Properties predicted by machine learning for real and hypothetical materials (not simulated directly).

According to ML-hybrid DFT (HSE06), a (110)-oriented surface of ZnWO$_{4}$ (zinc tungsten oxide) in P2/c (from the bulk band edges) has an ionization energy of 9.29 eV.
According to ML-hybrid DFT (HSE06), a (011)-oriented surface of Ga$_{2}$SrTe$_{2}$Se$_{2}$ in Cccm (from the bulk band edges) has an ionization energy of 6.05 eV.
At the ML-r2SCAN+rVV10 level, the (10-2) surface of Ag4ZnP12 in P21/c (from the bulk band edges) shows an ionization energy of 5.01 eV.
At the ML-r2SCAN+U level, a (100)-oriented surface of MoNa$_{2}$F$_{5}$ in C2/c (from the bulk band edges) shows an ionization energy of 4.96 eV.
According to ML-DFT (r2SCAN), a (111)-oriented surface of GeAs (germanium monoarsenide) in C2/m (from the bulk band edges) has an ionization energy of 4.81 eV.
According to ML-r2SCAN+rVV10, a (0001)-oriented surface of AgMoAsS in P6$_{3}$mc (from the bulk band edges) has an ionization energy of 4.12 eV.
At the ML-r2SCAN+U level, the (10-11) surface of AgV(TeO4)2 in R-3 (from the bulk band edges) shows an ionization energy of 6.59 eV.
At the ML-hybrid DFT (HSE06) level, a (001)-oriented surface of AlHg$_{2}$AgS$_{4}$ in Pmn2$_{1}$ (from the bulk band edges) shows an ionization energy of 6.36 eV.
According to ML-hybrid DFT (HSE06), the (10-2) surface of LaYTi2S6 in P21/m (from the bulk band edges) has an ionization energy of 5.44 eV.
According to ML-hybrid DFT (HSE06), a (10$\bar{1}$1)-oriented surface of BeO (beryllium monoxide) in P6$_{3}$/m (from the bulk band edges) has an ionization energy of 8.57 eV.
According to ML-hybrid DFT (HSE06), a (010)-oriented surface of InCu$_{5}$O$_{4}$ in P2/c (from the bulk band edges) has an ionization energy of 5.53 eV.
According to ML-DFT (r2SCAN), a (010)-oriented surface of Cu$_{3}$Ca$_{3}$Ge$_{2}$S$_{8}$ in P222$_{1}$ (from the bulk band edges) has an ionization energy of 4.91 eV.